Wherever a method is named below, the value is a machine-learned estimate of what it would give, not a calculation or measurement. Some random noise has been added.

Using ML-estimated HSE06, we find that the association energy (energy released on pairing, with all species neutral) for the 1NN complex of N on the Ge sublattice with S at a site normally held by Si in SiGe, ordered as zinc blende (the real alloy is random) is about 2.6 eV.
If you need the segregation energy (minimum dopant energy over interface sites minus its energy within the semiconductor) for a single Al interstitial sitting between the NbNi3 film and the Si(111) surface (remark: an idealized interface), ML-estimated r2SCAN gives -2.9 eV.
ML-estimated HSE06 neutral-pair binding energy for the B-on-Si substitution next to interstitial Ru in silicon: 1.4 eV.
Next is K(110) in contact with calcium hexaboride-type LaB6(111) across an interface containing 10.7 atoms/nm² of Zr (remark: this method has passed no lab check, and failed one on pairs that react), where ML-estimated r2SCAN+rVV10 puts the interfacial work of separation at about 0.75 J/m2.
For the relaxed work of separation of In(101) on Sr-ended SrVO3(001) (cubic perovskite structure) with 5.5e14 Cl atoms per square centimetre where the two meet (remark: not checked against measurements), ML-estimated r2SCAN yields 0.5 J/m².
For the nearest-neighbour configuration of a single Hf interstitial and an interstitial Ru atom in SiGe, we find the ML-estimated HSE06 pair binding energy (neutral charge states, negative if unbound) to be about 1.4 eV.
For the segregation energy (energy change on moving the dopant from inside the semiconductor to its most stable interface site) of an extra Zr atom between lattice sites sitting between the YPt2 film and the Si(110) surface (remark: an idealized interface), ML-estimated r2SCAN yields about -2.1 eV.
Based on ML-estimated HSE06, the pair binding energy for Ge in which a vacancy on the Ge sublattice has captured Ru at an interstitial site (remark: all defects neutral) is estimated at 3.43 eV.
